# Machine-learning estimates

formula	symmetry	functional	largest phonon DOS gap [cm^-1]
triclinic RbPdZrF7	P-1	ML-r²SCAN	39
trigonal In2GaNi3Ag2F17	P-31c	ML-r2SCAN+U	23
tetragonal HfNi7P2	I4/mmm	ML-r2SCAN+rVV10	42
monoclinic KNa3Fe(N2O4)3	Pc	ML-r2SCAN+U	448
orthorhombic Sr(OH)Br	Pnma	ML-r²SCAN	2753
monoclinic TlHgAsO4	C2/c	ML-r²SCAN	209
monoclinic SrAg(GeO3)2	C2/c	ML-r²SCAN	95
cubic VAl10	Fd-3m	ML-r²SCAN	8
tetragonal LiNdW2O8	I-4	ML-r²SCAN	236
Hg3MnS2F6	P-3m1	ML-r2SCAN+U	84
monoclinic Y5O4(CO3)2Cl3	C2/m	ML-r²SCAN	428
triclinic Zn2GaAsO6	P-1	ML-r²SCAN	9